ML-DFT (r2SCAN) gives F2Na2O5P2 (C2/c) an e⁻ polaron binding energy of 179 meV.